Machine-learning estimates, not calculations

Formula; Theory; Remark; Work of separation [J/m²]
α-Ta (100) grown on PbFCl-type LaSF (001); ML-r²SCAN+rVV10; this method failed a lab check: work of separation; 1.79
trigonal ZrS2 (0001) grown on t-ZrO2 (101); ML-r²SCAN+rVV10; -; 0.46
hexagonal SrAg5 (0001) grown on orthorhombic perovskite BaTiO3 (010); ML-r²SCAN+rVV10; this method failed a lab check: work of separation; 1.1
Fd-3m YRh2(100) on I-42m Cu2ZnGeS4(001); ML-r²SCAN+rVV10; this method failed a lab check: work of separation; 2.45
Ca(111) on Mo-ended Mo3Si(001) (A15 structure); ML-r²SCAN+rVV10; this method has passed no lab check, and failed one on pairs that react; 2.21
orthorhombic perovskite SrNbO3 (100) grown on γ-Mg2GeO4 (110); ML-r²SCAN+rVV10; this method failed a lab check: work of separation; 3.09
Rh (111)/Sr-terminated SrVO3 (001) stack; ML-r²SCAN+rVV10; this method has passed no lab check, and failed one on pairs that react; 1.31
P42/mnm Ti2N(210) on Pnma CuSbS2(001); ML-r²SCAN+rVV10; this method failed a lab check: work of separation; 3.46